crystal & space group & functional & longitudinal acoustic velocity [km/s] \\
\hline
MnPdTeO$_6$ & #163 & ML-r2SCAN+U & 5.9 \\